SrTi₃ (P6₃/mmc, No. 194) by ML-r2SCAN -> width of the widest forbidden frequency range between phonon bands 6 cm-1
HgInBr₃ (Pnma, No. 62) by ML-r2SCAN+rVV10 -> width of the widest forbidden frequency range between phonon bands 21 cm-1
VBiP₅O₁₃ (P1̄, No. 2) by ML-r2SCAN -> width of the widest forbidden frequency range between phonon bands 114 cm-1
Ba₃Al₆B₂Pt₃O₁₈ (P2₁3, No. 198) by ML-r2SCAN -> width of the widest forbidden frequency range between phonon bands 195 cm-1